Machine-learning estimates, not calculations

| Crystal | System | Theory | Remark | (+2/+1) level measured from the valence band maximum [eV] |
|---|---|---|---|---|
| 4H-SiC | zinc at a carbon site beside substitutional sulfur on the carbon sublattice | ML-predicted HSE06 | shallow levels aren't counted | 0.5 |